Learned estimates of DFT results for real and hypothetical materials (not calculations):

an ML model of a dielectric-dependent hybrid with spin–orbit coupling predicts that the β-AlGaO3–β-Ga0.5Al1.5O3 heterointerface grown on β-In0.25Ga1.75O3(001) (remark: this method failed a lab check) has a valence band offset of β-AlGaO3 with respect to β-Al1.5Ga0.5O3 of 0.19 eV.

an ML model of a dielectric-dependent hybrid with spin–orbit coupling predicts that the BaTi0.75Zr0.25O3–SrHf0.25Zr0.75O3 heterointerface grown on NdGaO3(001) (remark: this method failed a lab check) has a valence band offset of BaZr0.25Ti0.75O3 with respect to SrZr0.75Hf0.25O3 of 0.48 eV.

an ML model of a dielectric-dependent hybrid with spin–orbit coupling gives the KSb0.25Ta0.75O3–NaNbO3 heterointerface grown on LaScO3(001) (remark: this method failed a lab check) a valence band offset of KTa0.75Sb0.25O3 with respect to NaNbO3 of -0.37 eV.

an ML model of a dielectric-dependent hybrid with spin–orbit coupling gives the β-Al0.25In0.5Ga1.25O3–β-In0.25Al0.75GaO3 heterointerface grown on β-Al2O3(001) (remark: this method failed a lab check) a valence band offset of β-Al0.25In0.5Ga1.25O3 with respect to β-Al0.75In0.25GaO3 of 0.26 eV.

an ML model of a dielectric-dependent hybrid with spin–orbit coupling predicts that the LaInO3–SrTi0.25Zr0.75O3 heterointerface grown on CaZrO3(001) (remark: this method failed a lab check) has a valence band offset of LaInO3 with respect to SrZr0.75Ti0.25O3 of 0.56 eV.

an ML model of a dielectric-dependent hybrid with spin–orbit coupling gives La0.5Y0.5InO3/K0.5Na0.5TaO3 on KTa0.75Nb0.25O3(001) (remark: this method failed a lab check) a valence band offset of La0.5Y0.5InO3 with respect to K0.5Na0.5TaO3 of 0.19 eV.

an ML model of a dielectric-dependent hybrid with spin–orbit coupling gives the KSb0.5Ta0.5O3–PbZrO3 heterointerface grown on KTaO3(001) (remark: this method failed a lab check) a valence band offset of KTa0.5Sb0.5O3 with respect to PbZrO3 of -1.30 eV.

an ML model of a dielectric-dependent hybrid with spin–orbit coupling predicts that the β-Al0.75In0.5Ga0.75O3–β-In0.5Al1.5O3 heterointerface grown on β-Ga2O3(010) (remark: this method failed a lab check) has a valence band offset of β-Al0.75In0.5Ga0.75O3 with respect to β-Al1.5In0.5O3 of 0.27 eV.